RaSrCaSeO6 (F-43m), (2 1 1) face by ML-r2SCAN meta-GGA → E_vac − E_VBM 4.58 eV
K2NaAlP2 (Ibam), (130) surface by ML-r²SCAN+rVV10 → E_vac − E_VBM 2.77 eV
thallium yttrium selenide TlYSe2 (R-3m), (0001) face by ML-r2SCAN meta-GGA → E_vac − E_VBM 4.22 eV
C14H9BrN4O (C2/m), (0 0 1) face by ML-r2SCAN meta-GGA → E_vac − E_VBM 5.55 eV
Ca2PaSb3 (C2/m), (10-1) surface by ML-r2SCAN meta-GGA → E_vac − E_VBM 4.36 eV
strontium beryllium oxide SrBe3O4 (P6322), (0001) face by ML-r2SCAN meta-GGA → E_vac − E_VBM 4.90 eV
calcium platinum iridium oxide CaPtIrO6 (P-31c), (11-22) face by ML-r2SCAN meta-GGA → E_vac − E_VBM 5.85 eV
Zn3FeB6O13 (P1), (0 0 1) face by ML-r²SCAN+U → E_vac − E_VBM 5.06 eV
strontium zirconium oxide Sr2ZrO4 (I4/mmm), (0 0 1) face by ML-r²SCAN+rVV10 → E_vac − E_VBM 4.46 eV
Hg2S·5H2O (Cmcm), (100) surface by ML-r2SCAN meta-GGA → E_vac − E_VBM 5.80 eV
potassium holmium telluride KHoTe2 (P63/mmc), (10-10) face by ML-r²SCAN+rVV10 (remark: 4f levels left out) → E_vac − E_VBM 4.51 eV
Mg2Zn8Te5Se5 (P3m1), (11-20) face by ML-r²SCAN+rVV10 → E_vac − E_VBM 5.61 eV
Rb2AgBrF8 (Immm), (0 1 0) face by ML-r2SCAN meta-GGA → E_vac − E_VBM 7.64 eV
K6SrI8 (Fm-3m), (210) surface by ML-r2SCAN meta-GGA → E_vac − E_VBM 5.77 eV
C13H13N3O5 (P-1), (0 1 1) face by ML-r²SCAN+rVV10 → E_vac − E_VBM 5.72 eV
DyMoO4Br (P-1), (1 0 0) face by ML-r2SCAN meta-GGA (remark: 4f levels left out) → E_vac − E_VBM 7.80 eV
cesium indium oxide CsInO2 (R-3m), (01-18) face by ML-r2SCAN meta-GGA → E_vac − E_VBM 3.53 eV
K4TeSe (P4/mmm), (1 1 0) face by ML-r²SCAN+rVV10 → E_vac − E_VBM 3.78 eV
Ga24SnPt5O48 (P2/m), (101) surface by ML-r2SCAN meta-GGA → E_vac − E_VBM 7.17 eV
hafnium tin oxide Hf2Sn3O10 (Cmm2), (0 1 0) face by ML-r²SCAN+rVV10 → E_vac − E_VBM 7.70 eV
RaTiO3 (Fd-3m), (110) surface by ML-r2SCAN meta-GGA → E_vac − E_VBM 5.70 eV
rubidium copper telluride Rb3CuTe2 (R-3c), (10-14) face by ML-r²SCAN+rVV10 → E_vac − E_VBM 3.30 eV
Li3NaV2Nb2O12 (Pn-3), (1 0 0) face by ML-r2SCAN meta-GGA → E_vac − E_VBM 6.64 eV
BaMgHfSe4 (Pnma), (001) surface by ML-r2SCAN meta-GGA → E_vac − E_VBM 5.50 eV